Estimates, from a fitted model

Columns: ML-estimated band gap [electron-volts]; ML-estimated melting point [kelvins]; ML-estimated Debye characteristic temperature [K]; ML-estimated formation enthalpy [eV per atom]
Hg3Au2(SeCl4)2 is 2.76, 531, 120, -0.52
KYSi3O8 is 7.09, 1693, 489, -3.3
CeBSbO6 is 3.09, 1538, 430, -2.6
CsPbI0.23F2.77 is 3.85, 842, 158, -2.5
In0.8Al0.2N is 1.63, 1779, 438, -0.38
Cr0.7In0.3SnAsSe is 0.32, 1075, 217, -0.35
Ba2EuSb2 is 0.88, 1606, 167, -1.3
Zn9Ga6Se16S2 is 2.53, 1385, 259, -0.9
Mn0.07Pb0.93O is 2.04, 1054, 178, -1.2
RbBr3 is 2.44, 485, 112, -1.1
GeBa0.05Cr0.95Te3 is 0.38, 1036, 197, -0.31
Nb0.85W0.15Br5 is 1.63, 576, 128, -0.9
Zr0.97Ba0.03O2 (P4_2/nmc) is 5.58, 2552, 514, -3.8
In8S3.17Te11.83 is 1.14, 936, 164, -0.38
NaIn0.95Sm0.05SnS4 is 2.32, 983, 211, -0.8
K2AgI0.04Sb0.96Br6 is 2.22, 693, 143, -1.2